MnPtHg (space group Imm2), (001) surface
functional: ML-r2SCAN
E_surf: 0.89 J m⁻²

BaCuAs2 (space group P4/nmm), (102) surface
functional: ML-r2SCAN+rVV10
E_surf: 0.65 J m⁻²